# Surrogate-model predictions for possibly hypothetical materials

Formula  Symmetry  Method  Cohesive energy E_c including the spin-orbit interaction [eV per atom]
tetragonal TiV4Ni9TeP  #123  ML-DFT-r2SCAN  4.70
tetragonal Au5GaSe  #123  ML-DFT-r2SCAN  3.28
Pd8Cu2Al  C2/m  ML-DFT-r2SCAN  4.34
tetragonal K2MnAlO6  #122  ML-DFT-r2SCAN  4.59
monoclinic Cs2K2BaCd3I12  #13  ML-r²SCAN+rVV10  2.47
orthorhombic GaSb3O6  #36  ML-DFT-r2SCAN  4.16
tetragonal TiPd9Bi2  #123  ML-DFT-r2SCAN  4.11
orthorhombic Zr3NiPt2AsIn2  #38  ML-DFT-r2SCAN  5.22
tetragonal Ca2Mn7Nb3Ga3Co13  #107  ML-DFT-r2SCAN  4.28
rhombohedral AuPt3Sb8  #148  ML-DFT-r2SCAN  3.66
monoclinic ordered Sr0.5Ca0.5ICl  #12  ML-r²SCAN+rVV10  3.87
ScCrPd6  P4/mmm  ML-DFT-r2SCAN  4.54